Machine-learned estimates follow: all values approximate what the named method would give, and none is a calculation or measurement. Some random noise has been added.

Evaluating the relaxed work of adhesion for Ag(111) in contact with HfO2(001) (baddeleyite structure) across an interface containing 5.1 atoms of F per square nanometre (remark: not checked against measurements) with ML-predicted r2SCAN gives about 1.45 J/m².
According to ML-predicted r2SCAN, the interfacial segregation energy for W at an interstitial site at an interface site in the V3Ge (relaxed from COD 1538974)/Si(001) stack (remark: an idealized interface) equals -2.9 eV.
Our ML-predicted HSE06 estimate of the association energy (energy released on pairing, with all species neutral) for Sb on the C sublattice next to interstitial N in 3C-SiC is 1.1 eV.
Next is one Zr atom in place of a host Zn atom adjacent to a single As atom replacing O in ZnO, where ML-predicted HSE06 puts the defect-pair binding energy (all species neutral, positive for attraction) at about 1.8 eV.
ML-predicted HSE06 puts the neutral binding energy (referenced to the two isolated neutral defects, positive if pairing is favoured) for one As atom in place of a host O atom in the first coordination shell of Ru at an interstitial site in wurtzite BeO at 5.5 eV.
Estimated neutral-interstitial binding energy for germanium containing the N interstitial attached to a vacancy with three P on neighbouring lattice sites (ML-predicted HSE06): about 2.5 eV.
Method: ML-predicted r2SCAN; property: segregation energy (minimum dopant energy over interface sites minus its energy within the semiconductor); structure: C on the Si sublattice at the Lu (hcp)/SiGe(001) interface (remark: an idealized interface); value: about -1.42 eV.
For the complex binding energy (sum of the two neutral formation energies minus that of the neutral pair) of a defect pair in SiGe, ordered as zinc blende (the real alloy is random) with vanadium substituting for Ge next to the N_Ge substitutional defect, ML-predicted HSE06 yields 1.43 eV.
We report the ML-predicted HSE06 binding energy (neutral pair relative to its separate neutral parts, positive if bound) for a pair of adjacent defects in InGaZnO4 (P2/m) comprising a single Ga vacancy and a single Na interstitial as about 5.31 eV.
Property: relaxed separation work (lower of the values for leaving the impurity on the film or on the substrate); system: Ru(0001) bonded to rock salt-type SrO(110) with an amount of Cl equivalent to 0.67 ML in between (remark: this method failed a lab check: a work of adhesion's change between two substrates); ML-predicted r2SCAN+rVV10 value: 1.1 J/m².
Property: segregation energy per dopant atom; system: an extra Zr atom between lattice sites at the interface between TaGe2 and Si(001) (remark: an idealized interface); ML-predicted r2SCAN value: -1.9 eV.
Estimated pair dissociation energy (energy needed to split the neutral pair into isolated neutral defects) for the 1NN complex of a single Nb interstitial with the Cl interstitial in Ge (Fd-3m) (ML-predicted HSE06): about 0.34 eV.
Note on zinc blende-type SiC(110) coated with Au(111), with 8.5e14 atoms/cm² of B at the boundary (remark: this method failed its lab check): relaxed adhesion energy (work per area to split the interface, minimized over which surface keeps the impurity) with ML-predicted r2SCAN+rVV10 is 3.5 J/m².
